Learned estimates of DFT results for known or invented materials:

We ran ML-r2SCAN+rVV10 with HSE06 band edges on ZrH2(101)/MgPSe3(0001) (remark: this method failed a lab check) and found that its barrier height ΦBp is 1.91 eV.
We ran ML-r2SCAN+rVV10 with HSE06 band edges on PrH2(111)/SnO(001) (remark: this method failed a lab check; 4f levels left out) and found that its barrier height ΦBp is 0.54 eV.
When AuSn4(001)/Bi2Te2Se(0001) is calculated with ML-r2SCAN+rVV10 with HSE06 band edges (remark: this method failed a lab check), the barrier height ΦBp is 0.97 eV.
When Lu(10-10)/AlInP2(100) [zincblende (110)] is calculated with ML-r2SCAN+rVV10 with HSE06 band edges (remark: this method failed a lab check), the barrier height ΦBp is 1.34 eV.
When P-6m2 NbN(10-10) on Fm-3m NdN(100) is calculated with ML-r2SCAN+rVV10 with HSE06 band edges (remark: this method failed a lab check; 4f levels left out), the barrier height ΦBp is 0.19 eV.
We ran ML-r2SCAN+rVV10 with HSE06 band edges on Cu(100)/PbTe(100) (remark: this method failed a lab check) and found that its barrier height ΦBp is 0.78 eV.
When PrCd(100)/BaMoO4(001) is calculated with ML-r2SCAN+rVV10 with HSE06 band edges (remark: this method failed a lab check; 4f levels left out), the barrier height ΦBp is 5.01 eV.
When CuAl(001)/LaOS(111) is calculated with ML-r2SCAN+rVV10 with HSE06 band edges (remark: this method failed a lab check), the barrier height ΦBp is 1.17 eV.
When P42/mnm MoO2(100) on F-43m ZnS(111)B, fit 4 is calculated with ML-r2SCAN+rVV10 with HSE06 band edges (remark: this method failed a lab check), the barrier height ΦBp is 0.78 eV.
When Im-3m W(110) on Fm-3m NaI(110), fit 2 is calculated with ML-r2SCAN+rVV10 with HSE06 band edges (remark: this method failed a lab check), the barrier height ΦBp is 3.13 eV.
When P4/mmm FeNi(001) on Cc Ga2Se3(010) is calculated with ML-r2SCAN+rVV10 with HSE06 band edges (remark: this method failed a lab check), the barrier height ΦBp is 1.21 eV.
When Fm-3m Au(110) on I41/amd YVO4(100) is calculated with ML-r2SCAN+rVV10 with HSE06 band edges (remark: this method failed a lab check), the barrier height ΦBp is 3.76 eV.
When MnGa(001)/BaMg2As2(10-11) is calculated with ML-r2SCAN+rVV10 with HSE06 band edges (remark: this method failed a lab check), the barrier height ΦBp is 1.30 eV.
When PtSn2(111)/CaPdF6(01-12) is calculated with ML-r2SCAN+rVV10 with HSE06 band edges (remark: this method failed a lab check), the barrier height ΦBp is 3.54 eV.
We ran ML-r2SCAN+rVV10 with HSE06 band edges on Ti2AlC(0001)/CaAgAs(10-10) (remark: this method failed a lab check) and found that its barrier height ΦBp is 0.11 eV.
When FePt(001)/AlP(110) is calculated with ML-r2SCAN+rVV10 with HSE06 band edges (remark: this method failed a lab check), the barrier height ΦBp is 1.54 eV.
We ran ML-r2SCAN+rVV10 with HSE06 band edges on VNi3(101)/SnSe2(0001) (remark: this method failed a lab check) and found that its barrier height ΦBp is 1.06 eV.
We ran ML-r2SCAN+rVV10 with HSE06 band edges on Pm-3m Cu3Au(100) on Pnma SnSe(100) (remark: this method failed a lab check) and found that its barrier height ΦBp is 0.78 eV.
We ran ML-r2SCAN+rVV10 with HSE06 band edges on FePt(100)/BaSe3(001), lattice match 2 (remark: this method failed a lab check) and found that its barrier height ΦBp is 1.09 eV.
When P63/mmc CrSb(0001) on P3121 Se(10-10), fit 2 is calculated with ML-r2SCAN+rVV10 with HSE06 band edges (remark: this method failed a lab check), the barrier height ΦBp is 0.33 eV.
We ran ML-r2SCAN+rVV10 with HSE06 band edges on Fm-3m HoAs(100) on Fd-3m Si(111) (remark: this method failed a lab check; 4f levels left out) and found that its barrier height ΦBp is 0.52 eV.
We ran ML-r2SCAN+rVV10 with HSE06 band edges on Fm-3m Co2FeAl(100) on I4/mcm AgAuF4(100) (remark: this method failed a lab check) and found that its barrier height ΦBp is 1.37 eV.
When Al(111)/CaGa4O7(100) is calculated with ML-r2SCAN+rVV10 with HSE06 band edges (remark: this method failed a lab check), the barrier height ΦBp is 3.76 eV.
We ran ML-r2SCAN+rVV10 with HSE06 band edges on TiN(100)/Mg3Sb2(0001) (remark: this method failed a lab check) and found that its barrier height ΦBp is 0.45 eV.
We ran ML-r2SCAN+rVV10 with HSE06 band edges on ScSb(100)/SnS(100) (remark: this method failed a lab check) and found that its barrier height ΦBp is 0.64 eV.
When Pd5B2(100)/BaTe(100) is calculated with ML-r2SCAN+rVV10 with HSE06 band edges (remark: this method failed a lab check), the barrier height ΦBp is 1.35 eV.
We ran ML-r2SCAN+rVV10 with HSE06 band edges on P4/mmm MnPt(001) on F-43m CdTe(110) (remark: this method failed a lab check) and found that its barrier height ΦBp is 1.28 eV.
We ran ML-r2SCAN+rVV10 with HSE06 band edges on Cu2GeTe3(010)/Mg2Si(111) (remark: this method failed a lab check) and found that its barrier height ΦBp is 0.10 eV.
We ran ML-r2SCAN+rVV10 with HSE06 band edges on Zr3Al3C5(0001)/monoclinic HfO2(111) (remark: this method failed a lab check) and found that its barrier height ΦBp is 4.59 eV.
When Pt(100)/MgI2(0001) is calculated with ML-r2SCAN+rVV10 with HSE06 band edges (remark: this method failed a lab check), the barrier height ΦBp is 2.49 eV.
When LaRh(010)/Pb2ZrTiO6(110) [perovskite (100)] is calculated with ML-r2SCAN+rVV10 with HSE06 band edges (remark: this method failed a lab check), the barrier height ΦBp is 3.05 eV.
When RuO2(101)/Li2O(111) is calculated with ML-r2SCAN+rVV10 with HSE06 band edges (remark: this method failed a lab check), the barrier height ΦBp is 1.30 eV.